Estimates, from a fitted model

Near room temperature, the ML-estimated volume per atom of UHNi is 12.04 Å³/atom.
Near room temperature, the ML-estimated volume per atom of K2Th2O5 is 17.61 Å³/atom.
Near room temperature, the ML-estimated formation enthalpy of LiUO3 is -3.24 eV/atom.